# Values estimated by a neural network for real and hypothetical materials

[ML-r²SCAN with HSE06 band edges] Al₂Fe₄O₉ (P2₁/c), point defect Si_Al, in the growth that favours it most (remark: further charges may be stable): formation energy (EF = Eg/2) = 0.00 eV
[ML-r²SCAN] PdMoGe (210) surface (P2₁/m): surface energy σ = 1.46 J/m²
[ML-DD-RSH-CAM] In₂Ba₃O₆ (I4/mmm), point defect K_Ba (remark: further charges may be stable): charge-state transition level (-/0) referenced to the VBM = 1.06 eV
[ML-r²SCAN] Nb, dilute limit of Y doping: enthalpy of solution from the pure element = 1.49 eV
[ML-HSE] Cs₃AsTe₃ (C2/c): estimated band gap = 1.63 eV
[ML-r²SCAN+rVV10] amorphous SnZr (remark: a learned potential made the glass): Young's modulus = 74 GPa
[ML-r²SCAN] amorphous Al₂₆.₆Si₉.₉Y₁.₅O₆₂ (remark: a learned potential made the glass): estimated energy gap including band tails = 4.37 eV
[ML-HSE] NbNaK₂O₄ (I4̄): ε∞ = 2.49